At the ML-DFT (r2SCAN) level, rhombohedral CaLa2TiO6 in #148 shows an average LTC at room temperature excluding isotope scattering, from r2SCAN Boltzmann transport calculations of 1.72 W/m-K.